Q: What does ML-r²SCAN and r²SCAN+rVV10 give for Sc2Sn3S8 (Imma)?
A: The refractive index (RI) is 2.91.

Task: estimate the ML-HSE06 result for Tl2Mg2US6 (C2/m).
Answer: refractive index (RI) 2.48

Task: estimate the ML-HSE06 result for La5Mo4S16 (P1).
Answer: refractive index (RI) 2.99

Task: estimate the ML-r²SCAN+U and HSE06 result for CrAsO4 (Imma).
Answer: refractive index (RI) 1.85